Surrogate-model predictions

crystal; system; method; remark; transition level above valence band (-2/-4) [eV]
monoclinic hafnium oxide; pair made of substitutional Sn on the Hf site and substitutional Cd on the Hf site; ML-predicted HSE06 hybrid DFT; shallow levels aren't counted; 4.86